Values estimated by a neural network for known or invented materials (not first-principles results)

ML-DFT (r2SCAN) run on Be1 Na2 Se4 Si1 [Pmn2_1, orthorhombic] finished: optical dielectric constant calculated with r2SCAN = 4.69
ML-DFT (r2SCAN) run on niobium(III) nitride (NbN) [I4_1md, tetragonal] finished: electronic dielectric constant = 23.4
ML-DFT (r2SCAN) run on cadmium niobate (Cd2Nb2O7) [I-42d, tetragonal] finished: electronic dielectric constant = 5.43
ML-r2SCAN+U and PBEsol+U run on Ca1 Fe1 Mn1 O5 Ta1 [P-1, triclinic] finished: electronic dielectric constant = 5.18
ML-hybrid DFT (HSE06) run on Ba1 O6 Sc2 Ti1 [R3, rhombohedral] finished: electronic dielectric constant = 4.27
ML-DFT (r2SCAN) run on lithium dititanate (Li2Ti2O5) [R3, rhombohedral] finished: electronic dielectric constant = 4.78
ML-r2SCANh run on Cd1 Li2 Si1 Te4 [I-42m, tetragonal] finished: electronic dielectric constant = 6.09
ML-hybrid DFT (HSE06) run on NaLaMgWO6 [C2/m] finished: electronic dielectric constant = 3.95
ML-HSE06, on the structure from r2SCAN run on K2 Mn1 O4 Sn1 [Pc, monoclinic] finished: electronic dielectric constant = 2.88
ML-r2SCAN+U and HSE06 run on F6 Na1 Ti1 [P-1, triclinic] finished: electronic dielectric constant = 2.18
ML-hybrid DFT (HSE06) run on Co2 K2 Li4 Ni11 O17 [P4_2/mnm, tetragonal] finished: electronic dielectric constant = 4.75
ML-DFT (r2SCAN) run on B22 C4 Si3 [P1, triclinic] finished: electronic dielectric constant = 7.96
ML-hybrid DFT (HSE06) run on ordered Mg0.8Cd0.2Te [R3m, rhombohedral] finished: electronic dielectric constant = 5.39
ML-hybrid DFT (HSE06) run on Al3 N1 O3 [R-3m, rhombohedral] finished: electronic dielectric constant = 3.31
ML-r2SCAN and r2SCAN+rVV10 run on Cs1 Pb1 S4 V1 [P2_1/m, monoclinic] finished: electronic dielectric constant = 5.61
ML-hybrid DFT (HSE06) run on F9 Ga2 Rb3 [P6_3/mmc, hexagonal] finished: electronic dielectric constant = 2.03